Values estimated by a neural network for known or invented materials (not calculations):

Crystal; Symmetry; Theory; r²SCAN energy gap with spin-orbit interaction [eV]
SrTi(AsO₄)₂; P3̄; ML-r2SCAN with spin–orbit coupling; 3.19